Surrogate-model predictions

CoPt(101) deposited on vanadium(110)
functional: ML-r2SCAN+rVV10
ideal work of separation (W_sep): 5.33 J/m2

CuPd(110) in contact with niobium monoboride (010) (CrB type)
functional: ML-r2SCAN+rVV10
remark: this method has passed no lab check, and failed one on pairs that react
separation work: 4.16 J/m2

tantalum carbide (100) deposited on yttrium dititanate (100)
functional: ML-r2SCAN+rVV10
remark: this method failed a lab check: work of separation
ideal work of separation (W_sep): 1.29 J/m2

hexagonal niobium nitride (10-12) deposited on YRh2(100)
functional: ML-r2SCAN+rVV10
ideal work of separation (W_sep): 3.72 J/m2

tantalum disilicide (0001) deposited on titanium hydride (101)
functional: ML-r2SCAN+rVV10
ideal work of separation (W_sep): 2.85 J/m2

strontium disulfide (001) deposited on cuprous chromite (1-102)
functional: ML-r2SCAN+rVV10
ideal work of separation (W_sep): 1.19 J/m2

ruthenium(0001) deposited on SrMg2N2(10-11)
functional: ML-r2SCAN+rVV10
remark: this method failed a lab check: work of separation
ideal work of separation (W_sep): 1.63 J/m2

Co2FeAl(100) deposited on molybdenum disilicide (001)
functional: ML-r2SCAN+rVV10
ideal work of separation (W_sep): 4.52 J/m2

Cmcm ZrGe2(001) on Pm-3m HoHg(100)
functional: ML-r2SCAN+rVV10
ideal work of separation (W_sep): 2.61 J/m2

P-3m1 Nd2O2Se(01-11) on I-42d CuGaS2(101)
functional: ML-r2SCAN+rVV10
ideal work of separation (W_sep): 0.66 J/m2

lanthanum fluorosulfide (101) deposited on scandium(III) telluride (001)
functional: ML-r2SCAN+rVV10
ideal work of separation (W_sep): 0.67 J/m2

dinickel silicide (001) deposited on vanadium aluminum carbide (0001)
functional: ML-r2SCAN+rVV10
ideal work of separation (W_sep): 4.85 J/m2

niobium digermanide (10-11) deposited on niobium disilicide (10-11)
functional: ML-r2SCAN+rVV10
ideal work of separation (W_sep): 4.54 J/m2

platinum dioxide (110) deposited on LaCuO2(01-12)
functional: ML-r2SCAN+rVV10
ideal work of separation (W_sep): 1.79 J/m2

yttrium diboride (10-10) deposited on PdCoO2(01-12)
functional: ML-r2SCAN+rVV10
ideal work of separation (W_sep): 3.92 J/m2

Pd7Se2(001) deposited on copper gallium sulfide (110)
functional: ML-r2SCAN+rVV10
remark: this method failed a lab check: work of separation
ideal work of separation (W_sep): 1.35 J/m2

P6/mmm YCo5(10-10) on P42/nmc ZrO2(001)
functional: ML-r2SCAN+rVV10
remark: this method failed a lab check: work of separation
ideal work of separation (W_sep): 1.8 J/m2

HoRh(110) deposited on ditungsten carbide (010)
functional: ML-r2SCAN+rVV10
ideal work of separation (W_sep): 3.88 J/m2

NdCd(111) deposited on Ta2GaC(0001)
functional: ML-r2SCAN+rVV10
ideal work of separation (W_sep): 3.29 J/m2

bismuth ruthenate (111) deposited on Pt3Te4(0001)
functional: ML-r2SCAN+rVV10
ideal work of separation (W_sep): 0.6 J/m2

HoNiSb(110) deposited on dysprosium chloride (001)
functional: ML-r2SCAN+rVV10
ideal work of separation (W_sep): 0.81 J/m2

Nb3Te(111) deposited on cadmium chloride (0001)
functional: ML-r2SCAN+rVV10
remark: this method failed a lab check: work of separation
ideal work of separation (W_sep): 0.66 J/m2

P-3m1 TiTe2(0001) on I4/mmm Mn2Au(001)
functional: ML-r2SCAN+rVV10
ideal work of separation (W_sep): 1.43 J/m2

YAg(100) deposited on scandium monotelluride (10-11)
functional: ML-r2SCAN+rVV10
ideal work of separation (W_sep): 1.73 J/m2